Crystal  Theory  Remark  E-modulus [GPa]
amorphous Ti52Zr26Hf22 oxide  ML-r²SCAN+rVV10  a learned potential made the glass  134
glassy AlSiON (22.3 at.% Al, 16.2 at.% Si, 52.9 at.% O and 8.6 at.% N)  ML-r²SCAN+rVV10  a learned potential made the glass  132
glassy S-As-Co (22 at.% As and 17 at.% Co, balance S)  ML-r²SCAN+rVV10  a learned potential made the glass  24
glassy phosphorus barium silicon oxide (Ba/(P+Ba+Si) = 0.31, Si/(P+Ba+Si) = 0.26)  ML-r²SCAN+rVV10  a learned potential made the glass  43